## Ag2GaAlO4 in P-3m1, (0001) slab, from the bulk band edges
ML-r2SCAN meta-GGA results
ionization potential (IP): 4.16 eV

## CsCl2 in I41/a, (001) slab, from the bulk band edges
ML-r²SCAN+rVV10 results
ionization potential (IP): 6.29 eV

## Ca3MnSe4 in Pmn21, (011) slab, from the bulk band edges
ML-r²SCAN+rVV10 results
ionization potential (IP): 5.08 eV

## Ba3Hf2O7 in I4/mmm, (001) slab, from the bulk band edges
ML-r2SCAN meta-GGA results
ionization potential (IP): 3.97 eV

## GaFeO3 in P63/mmc, (10-10) slab, from the bulk band edges
ML-HSE06 hybrid DFT results
ionization potential (IP): 6.95 eV

## CdScNpO6 in P-31c, (10-12) slab, from the bulk band edges
ML-HSE06 hybrid DFT results
ionization potential (IP): 7.92 eV

## Rb2Mg3Cu2SnO8 in R3, (11-20) slab, from the bulk band edges
ML-r²SCAN+rVV10 results
ionization potential (IP): 4.77 eV

## SrLa2O4 in P3m1, (0001) slab, from the bulk band edges
ML-HSE06 hybrid DFT results
ionization potential (IP): 5.49 eV

## C14H16Ag2F6N6O8Te2 in C2/m, (001) slab, from the bulk band edges
ML-HSE06 hybrid DFT results
ionization potential (IP): 6.08 eV

## KV2FeSiO7 in C2/c, (110) slab, from the bulk band edges
ML-HSE06 hybrid DFT results
ionization potential (IP): 4.46 eV

## SrSnS2 in P21/c, (001) surface, from the bulk band edges
ML-r²SCAN+rVV10 results
ionization potential (IP): 4.26 eV

## Lu4NiO7 in C2/m, (101) slab, from the bulk band edges
ML-r2SCAN meta-GGA results
ionization potential (IP): 5.24 eV

## BaMn2P2 in P-3m1, (10-11) surface, from the bulk band edges
ML-HSE06 hybrid DFT results
ionization potential (IP): 3.64 eV

## SrCaZnBi2 in Cmc21, (310) slab, from the bulk band edges
ML-HSE06 hybrid DFT results
ionization potential (IP): 3.38 eV

## NaCuSi3S7 in P31, (10-11) surface, from the bulk band edges
ML-HSE06 hybrid DFT results
ionization potential (IP): 6.37 eV

## BaSnO3 in P21/m, (11-1) slab, from the bulk band edges
ML-r2SCAN meta-GGA results
ionization potential (IP): 5.66 eV